* rhombohedral Ga₇Te₁₀(011̄2) covered by anti-bixbyite Mg₃P₂(110): ML-r²SCAN+rVV10 (remark: this method failed a lab check) ideal work of separation (W_sep) 0.82 J/m²
* Pmn21 Cu2MgSiSe4(010) on Imma Zn2SnO4(010) [spinel (110)]: ML-r²SCAN+rVV10 (remark: this method failed a lab check) ideal work of separation (W_sep) 1.08 J/m²
* Fm-3m NbN(100) on P63/mmc Hf3Al3C5(0001): ML-r²SCAN+rVV10 (remark: this method failed a lab check) ideal work of separation (W_sep) 2.43 J/m²
* rhombohedral Sr₃P₂O₈(0001) covered by rhombohedral AgScO₂(0001): ML-r²SCAN+rVV10 (remark: this method failed a lab check) ideal work of separation (W_sep) 1.46 J/m²
* P4132 Nb3Al2C(110) on Pmn21 AgCu2PS4(110): ML-r²SCAN+rVV10 (remark: this method failed a lab check) ideal work of separation (W_sep) 2.16 J/m²
* rutile RuO₂(110) covered by tetragonal HfH₂(101): ML-r²SCAN+rVV10 (remark: this method failed a lab check) ideal work of separation (W_sep) 4.08 J/m²
* cubic Bi₂Sn₂O₇(110) covered by fcc Rh(111): ML-r²SCAN+rVV10 (remark: this method failed a lab check) ideal work of separation (W_sep) 1.24 J/m²
* cubic VH₂(111) covered by cubic LiI(110): ML-r²SCAN+rVV10 (remark: this method failed a lab check) ideal work of separation (W_sep) 0.45 J/m²
* orthorhombic Bi₂TeO₆(010) covered by tetragonal YSi₂(101): ML-r²SCAN+rVV10 (remark: this method failed a lab check) ideal work of separation (W_sep) 3.60 J/m²
* rhombohedral RbErO₂(101̄4) covered by layered LiNbO₂(0001): ML-r²SCAN+rVV10 (remark: this method failed a lab check) ideal work of separation (W_sep) 1.22 J/m²
* cubic Li₂Se(110) covered by orthorhombic KAs(010): ML-r²SCAN+rVV10 (remark: this method failed a lab check) ideal work of separation (W_sep) 0.34 J/m²
* fcc Cu(100) covered by NaCl-type NdTe(100), lattice match 3: ML-r²SCAN+rVV10 (remark: this method failed a lab check) ideal work of separation (W_sep) 1.66 J/m²
* trigonal Ta₂C(0001) covered by cubic ZrC(100), lattice match 3: ML-r²SCAN+rVV10 (remark: this method failed a lab check) ideal work of separation (W_sep) 3.74 J/m²
* orthorhombic RuAs₂(001) covered by cubic LaB₆(111), lattice match 2: ML-r²SCAN+rVV10 (remark: this method failed a lab check) ideal work of separation (W_sep) 1.93 J/m²
* R-3m KTbS2(0001) on Fm-3m LaMg3(110): ML-r²SCAN+rVV10 (remark: this method failed a lab check) ideal work of separation (W_sep) 0.24 J/m²
* Imma Zn2SnO4(010) [spinel (110)] on P21/c As2Se3(010): ML-r²SCAN+rVV10 (remark: this method failed a lab check) ideal work of separation (W_sep) 0.74 J/m²
* cubic Ge(110) covered by cubic HfW₂(100): ML-r²SCAN+rVV10 (remark: this method failed a lab check) ideal work of separation (W_sep) 3.92 J/m²
* cubic CaF₂(111) covered by Ruddlesden-Popper Ba₂ZrS₄(110): ML-r²SCAN+rVV10 (remark: this method failed a lab check) ideal work of separation (W_sep) 0.56 J/m²
* cubic Fe(110) covered by hexagonal CdSe(101̄0), lattice match 2: ML-r²SCAN+rVV10 (remark: this method failed a lab check) ideal work of separation (W_sep) 1.89 J/m²
* SiO₂(100) [P4₃2₁2] covered by ε-ZnO₂H₂(010): ML-r²SCAN+rVV10 (remark: this method failed a lab check) ideal work of separation (W_sep) 2.69 J/m²
* half-Heusler YPtSb(110) covered by rock-salt MgO(100): ML-r²SCAN+rVV10 (remark: this method failed a lab check) ideal work of separation (W_sep) 0.72 J/m²
* cubic GaP(110) covered by hexagonal ZnO(101̄0): ML-r²SCAN+rVV10 (remark: this method failed a lab check) ideal work of separation (W_sep) 1.20 J/m²
* cubic ScN(100) covered by tetragonal TaP(103): ML-r²SCAN+rVV10 (remark: this method failed a lab check) ideal work of separation (W_sep) 1.17 J/m²
* cubic NaCl(100) covered by cubic Mo₃Si(111): ML-r²SCAN+rVV10 (remark: this method failed a lab check) ideal work of separation (W_sep) 0.76 J/m²
* rhombohedral Sb₂Te₃(0001) covered by hexagonal ZnS(101̄0) [4H polytype]: ML-r²SCAN+rVV10 (remark: this method failed a lab check) ideal work of separation (W_sep) 0.32 J/m²
* hexagonal K₃P(101̄0) covered by cubic NaBr(110): ML-r²SCAN+rVV10 (remark: this method failed a lab check) ideal work of separation (W_sep) 0.33 J/m²
* pyrochlore Bi₂Ir₂O₇(100) covered by orthorhombic BaSiN₂(010): ML-r²SCAN+rVV10 (remark: this method failed a lab check) ideal work of separation (W_sep) 1.40 J/m²
* tetragonal GeO₂(100) covered by cubic PtSn₂(111), lattice match 3: ML-r²SCAN+rVV10 (remark: this method failed a lab check) ideal work of separation (W_sep) 0.49 J/m²
* P63/mmc C(0001) on R-3 MgTiO3(0001): ML-r²SCAN+rVV10 (remark: this method failed a lab check) ideal work of separation (W_sep) 0.43 J/m²
* P-3m1 CaMg2N2(10-11) on R3m KBrO3(11-20): ML-r²SCAN+rVV10 (remark: this method failed a lab check) ideal work of separation (W_sep) 0.60 J/m²
* P63/mmc Ti(10-10) on C2/m Nb2Se(001): ML-r²SCAN+rVV10 (remark: this method failed a lab check) ideal work of separation (W_sep) 2.78 J/m²
* trigonal SiO₂(101̄0) covered by cubic Mo₃Ga(100): ML-r²SCAN+rVV10 (remark: this method failed a lab check) ideal work of separation (W_sep) 3.09 J/m²